| Crystal | Functional | Ideal work of separation (unrelaxed) [J/m²] |
|---|---|---|
| TiSe2/1L-BiOCl junction | ML-r2SCAN+rVV10 | 0.22 |
| Ni(100)/1L-ZrSe3 junction | ML-r2SCAN+rVV10 | 2.49 |
| TiS2/1L-PtS2 junction | ML-r2SCAN+rVV10 | 0.26 |
| Cd(10-10)/1L-phosphorene junction | ML-r2SCAN+rVV10 | 0.51 |
| Ag(100)/1L-ZrS3 junction | ML-r2SCAN+rVV10 | 0.77 |
| PtTe/1L-ZrS2 junction | ML-r2SCAN+rVV10 | 0.29 |
| monolayer MoSe2 on 1T-TaS2 | ML-r2SCAN+rVV10 | 0.34 |
| Fe(100)/1L-MoSSe (S side down) junction | ML-r2SCAN+rVV10 | 1.83 |